Surrogate-model predictions

When cubic InAs(110) covered by monoclinic BaBiO3(010) is calculated with estimated r2SCAN+rVV10, the work per unit area to separate the interface into two free surfaces is 1.16 J/m².

We ran estimated r2SCAN+rVV10 on hexagonal BaAgP(0001) covered by hexagonal C(0001) (remark: this method failed a lab check: work of separation) and found that its work per unit area to separate the interface into two free surfaces is 0.53 J/m².

We ran estimated r2SCAN+rVV10 on orthorhombic Na3AgO2(001) covered by D03 LaMg3(100) (remark: this method failed a lab check: work of separation) and found that its work per unit area to separate the interface into two free surfaces is 1.48 J/m².

We ran estimated r2SCAN+rVV10 on orthorhombic InS(101) covered by cubic SrMg(111) (remark: this method failed a lab check: work of separation) and found that its work per unit area to separate the interface into two free surfaces is 1.76 J/m².

We ran estimated r2SCAN+rVV10 on hexagonal Tc(0001) covered by cubic ZrC(100) and found that its work per unit area to separate the interface into two free surfaces is 3.39 J/m².

We ran estimated r2SCAN+rVV10 on R-3m Bi2Se3(0001) on Pnnm FeP2(001) and found that its work per unit area to separate the interface into two free surfaces is 0.83 J/m².

We ran estimated r2SCAN+rVV10 on P63/mmc Na3P(0001) on P-3m1 SrMg2As2(10-11) and found that its work per unit area to separate the interface into two free surfaces is 0.7 J/m².

We ran estimated r2SCAN+rVV10 on rhombohedral ZnSnF6(01-12) covered by tetragonal Ba2PbO4(110) and found that its work per unit area to separate the interface into two free surfaces is 0.98 J/m².